Crystal  Space group  Case  Functional  Remark  Result
RbAl₃FeAt₃O₁₅  R3m  -  ML-HSE06  -  predicted VBM–CBM gap 1.77 eV
InAlAs₂/amorphous Tb₀.₈Si₀.₂O₁.₆ interface  -  -  ML-r2SCAN with hybrid band edges  a learned potential made the glass; this method failed a lab check; 4f levels left out  ΔE_c (insulator relative to the semiconductor) 1.97 eV
Pd₂SnSb  P6̄m2  -  ML-r2SCAN+rVV10  -  predicted VBM–CBM gap 0.00 eV
Cs₇Sc₇O₁₂(O₂)₂  P6̄m2  -  ML-r2SCAN+U  -  formation energy -2.76 eV/atom
Fm3̄m VN(100)/Pm3̄m TiTc(110)  -  -  ML-r2SCAN+rVV10  this method failed a lab check  ideal work of separation 3.57 J m⁻²
melt-quenched amorphous Si₂₃.₇Hf₉.₇O₆₆.₇  -  -  ML-r2SCAN+rVV10  a learned potential made the glass  elastic modulus 73 GPa
SrLaScZrO₆  P2₁/m  -  ML-LDA  -  high-frequency dielectric constant 4.59
BeGa2Se4  I-4  interstitial Se  ML-r2SCAN+rVV10 with HSE06 band edges  further charges may be stable  trap level E_t − E_v (0/−) 2.26 eV